Crystal & Symmetry & Method & B0 [GPa] \\
\hline
Sc₄Rh₂PtCu & Pmma, orthorhombic & ML-r2SCAN & 134 \\
AlSi₂₈N₃ & I4̄3m, cubic & ML-r2SCAN & 102 \\